Rough figures, taken from calculations and perturbed at random.

The approximate HSE06 hybrid DFT prediction for the metastable trap level E_t − E_v (−3/−2) of a fluorine atom occupying an oxygen lattice site complexed with a missing zirconium atom in ZrSiO₄ (I4₁/amd) is 1.09 eV.
Our approximate r2SCAN meta-GGA estimate of the metastable trap level E_t − E_v (+2/+3) for a chlorine atom occupying an oxygen lattice site complexed with a scandium atom occupying a zirconium lattice site in monoclinic ZrO₂ is -0.3 eV.
System: a carbon atom occupying an oxygen lattice site complexed with a fluorine atom occupying an oxygen lattice site in bixbyite In₂O₃ (Ia3̄); functional: approximate HSE06 hybrid DFT; metastable trap level E_t − E_v (+3/+4): 1.3 eV.
Approximate r2SCAN meta-GGA metastable trap level E_t − E_v (0/+1) for an oxygen atom occupying a nitrogen lattice site complexed with a missing nitrogen atom in cubic BN (remark: O_N–v_N can rearrange into a lower defect): about 2.71 eV.
In the case of a fluorine atom occupying an oxygen lattice site in theta-Al₂O₃, the metastable acceptor ionization energy (−1/0) from approximate PBE0 is 5.8 eV.
The metastable acceptor ionization energy (−1/0) that approximate HSE06 hybrid DFT assigns to a chlorine atom occupying an oxygen lattice site complexed with a strontium atom occupying a zirconium lattice site in monoclinic ZrO₂ is about 1.32 eV.
Using approximate r2SCAN meta-GGA, we find that the metastable trap level E_t − E_v (+2/+3) for an indium atom occupying a gallium lattice site complexed with a native gallium interstitial in wurtzite GaN (P6₃mc) is about 1.93 eV.
The short answer is that the approximate r2SCAN meta-GGA metastable trap level E_t − E_v (0/+1) for an oxygen atom occupying a nitrogen lattice site complexed with an oxygen atom occupying a nitrogen lattice site in c-BN is 3.45 eV.
In approximate HSE06 hybrid DFT, the metastable trap level E_t − E_v (+2/+3) associated with Ge on Y's site next to a vacancy of O in cubic Y2O3 (Ia-3) is about 3.0 eV.
If you need the metastable trap level E_t − E_v (+2/+3) for a fluorine atom occupying an oxygen lattice site complexed with a missing oxygen atom in α-SnO (P4/nmm), approximate r2SCAN meta-GGA gives 0.07 eV.
The approximate HSE06 hybrid DFT metastable trap level E_t − E_v (0/+1) for an oxygen atom occupying an arsenic lattice site in zinc-blende GaAs is about 0.5 eV.
When a fluorine atom occupying an oxygen lattice site complexed with a magnesium atom occupying a hafnium lattice site in HfO₂ (Pca2₁) is treated with approximate r2SCAN meta-GGA, the metastable acceptor ionization energy (−1/0) is about 0.24 eV.
At the approximate r2SCAN meta-GGA level, the metastable trap level E_t − E_v (+1/+2) for Cd on Ga's site next to a vacancy of P in zinc-blende GaP (F-43m) is 0.19 eV.
We consider S on O's site in monoclinic HfO2 (P21/c) (remark: S_O(+8) may not be converged), for which the approximate r2SCAN meta-GGA metastable trap level E_t − E_v (+7/+8) is 0.79 eV.
Going by approximate HSE06 hybrid DFT, the metastable trap level E_t − E_v (−2/−1) for a calcium atom occupying a lanthanum lattice site complexed with a missing aluminum atom in rhombohedral perovskite LaAlO₃ should be 0.9 eV.
For the metastable trap level E_t − E_v (−2/−1) of B on Si's site next to interstitial H in Si2N2O (Cmc21) (remark: B_Si–H_i(-2) is lower with its parts further apart), approximate HSE06 hybrid DFT yields about 4.06 eV.
When a fluorine atom occupying a nitrogen lattice site complexed with a fluorine atom occupying a nitrogen lattice site in wurtzite GaN (P6₃mc) is treated with approximate r2SCAN meta-GGA, the metastable trap level E_t − E_v (+3/+4) is about 0.53 eV.
